Estimated by a model fitted to DFT

estimated r2SCAN+rVV10 run on Fd-3m SrPd2(111) on Pm-3m YPd3(111) finished: W_sep = 2.59 J m⁻²